Calculated results with some random noise added

According to approximate r2SCAN, diffusion of Ti-site Co via Ti vacancies in C54 titanium disilicide (Fddd) (remark: The search reached its limit of time before it had tried every likely hop, so a lower path is likelier than usual) has a migration barrier (along [1 -1 0]) of 4.57 eV.

According to approximate r2SCAN, Se migration by the vacancy mechanism in ZnTe (F-43m) (zinc-blende, on Te's site, paired with a vacancy of Te, charge 0) has a migration barrier (in all three dimensions) of 2.46 eV.